These calculated values have been blurred a little, so none is exact

monoclinic HfO2, first-neighbour pair formed by one Ba atom in place of a host Hf atom and Sr occupying one Hf site by approximate HSE06 (remark: the host may rearrange around Ba_Hf–Sr_Hf(0); the host may rearrange around Ba_Hf(0); the host may rearrange around Sr_Hf(0)) -> binding energy, neutral complex from neutral partners 2.17 eV